Mg3Pd2AuGa3 (space group P-62m)
functional: ML-r²SCAN
reflectance at 450 nm: 57.6 %

YNbFe4B4 (space group P4/mmm)
functional: ML-r²SCAN
reflectance at 450 nm: 49.4 %

Y3Zn5Ge4Rh2 (space group P-6m2)
functional: ML-r²SCAN
reflectance at 450 nm: 47.8 %

SrZrRhIr (space group F-43m)
functional: ML-r²SCAN
reflectance at 450 nm: 40.6 %

Nb5Ga5Fe2Co3Cu5 (space group F-43m)
functional: ML-r²SCAN
reflectance at 450 nm: 54.1 %

La2Mn6ZnGe (space group C2/m)
functional: ML-r²SCAN
reflectance at 450 nm: 49.4 %

Nd2Zn5Gd (space group Cmcm)
functional: ML-r²SCAN
reflectance at 450 nm: 48.7 %

Ta6NbRh (space group Amm2)
functional: ML-r²SCAN
reflectance at 450 nm: 54.9 %

NaBa2SbO6 (space group Fm-3m)
functional: ML-r²SCAN
reflectance at 450 nm: 5.8 %

TiMn2BPd3Rh (space group I-43m)
functional: ML-r²SCAN
reflectance at 450 nm: 54.4 %

ScCaRhCo (space group F-43m)
functional: ML-r²SCAN
reflectance at 450 nm: 46.1 %

Pt2CuAg (space group Pnma)
functional: ML-r²SCAN
reflectance at 450 nm: 58.4 %

Fe2NiZnB (space group P-1)
functional: ML-r²SCAN
reflectance at 450 nm: 48.7 %

YNi2Ga5 (space group Immm)
functional: ML-r²SCAN
reflectance at 450 nm: 55.7 %

Ba3Ru2Au (space group P4/mmm)
functional: ML-r²SCAN
reflectance at 450 nm: 46.7 %

YIr2GaGe (space group I4mm)
functional: ML-r²SCAN
reflectance at 450 nm: 42.1 %